compound & space group & functional & estimated band gap [eV] \\
\hline
Ba$_2$CrS$_4$ & Pnma & ML-hybrid DFT (HSE06) & 1.53 \\